Machine-learning estimates, not calculations

Task: estimate the ML-DFT-r2SCAN result for Mn migration by the vacancy mechanism in SiC (P63mc) (4H, on Si's site, paired with a vacancy of Si, charge +1).
Answer: migration barrier 5.07 eV